a-Hf$_{0.6}$La$_{0.4}$O$_{1.8}$–GaN interface; ML-r²SCAN with hybrid band edges (remark: a learned potential made the glass; this method failed a lab check); conduction band offset (CBO, the insulator relative to the semiconductor): 1.85 eV